According to ML-r²SCAN+rVV10, a tetragonal AlInAs₂ (100) [zincblende (110)]/cubic KMgF₃ (110) junction (remark: this method failed a lab check) has a work of separation of 1.1 J/m². At the ML-r²SCAN+rVV10 level, an orthorhombic Ba₃P₄ (110)/perovskite LaRhO₃ (001) junction (remark: this method failed a lab check) shows a work of separation of 1.6 J/m². According to ML-r²SCAN+rVV10, a cubic RuAl (100)/bcc W (110) junction, fit 3 (remark: this method failed a lab check) has a work of separation of 6.3 J/m². According to ML-r²SCAN+rVV10, R-3c LaAlO3(10-14) on P-3m1 MgAl2C2(0001) (remark: this method failed a lab check) has a work of separation of 1.2 J/m².